Estimates from a network trained on simulations for possibly hypothetical materials.

Compound	Method	Remark	Density [g/cc]
amorphous Ag37Sb23S40	ML-r2SCAN+rVV10	a learned potential made the glass	6.03
amorphous Si71Al15Sr14 oxide	ML-r2SCAN+rVV10	a learned potential made the glass	2.68
a-Si–B–O–N (29.8 at.% Si, 5.7 at.% B, 57.4 at.% O and 7.1 at.% N)	ML-r2SCAN+rVV10	a learned potential made the glass	2.23
amorphous Zn64Co27Ta9	ML-r²SCAN	a learned potential made the glass	9.04
a-SbTeSe (atomic ratio Sb:Te:Se = 10:16:74)	ML-r2SCAN+rVV10	a learned potential made the glass	4.80
a-Te18.3Sn15O66.7	ML-r2SCAN+rVV10	a learned potential made the glass	5.83
a-Bi30.1Nb4.5Hf3O62.4	ML-r2SCAN+rVV10	a learned potential made the glass	8.11
FeMoBP amorphous alloy (atomic ratio Fe:Mo:B:P = 59:11:7:23)	ML-r²SCAN	a learned potential made the glass	7.18
a-Pb38.2Si6Zr1.8O53.9	ML-r2SCAN+rVV10	a learned potential made the glass	7.53
amorphous Sb35Ge1Se64	ML-r2SCAN+rVV10	a learned potential made the glass	5.15
a-Te–Ti–La–Bi–O (12.1 at.% Te, 9.3 at.% Ti, 7.9 at.% La, 6.4 at.% Bi and 64.3 at.% O)	ML-r2SCAN+rVV10	a learned potential made the glass	5.89
amorphous Si85Co15 oxide	ML-r2SCAN+rVV10	a learned potential made the glass	2.48